Estimates for ideal, clean interfaces

Q: What does ML-predicted r²SCAN+rVV10 give for Im-3m Ta(100) on I4/mmm Ba2ZrS4(001) (remark: this method failed a lab check: work of separation)?
A: The work of separation is 1.45 J m-2.

Q: What does ML-predicted r²SCAN+rVV10 give for hexagonal YGa2 (0001) deposited on tetragonal BaO2 (110) (remark: this method failed a lab check: work of separation)?
A: The work of separation is 4.64 J m-2.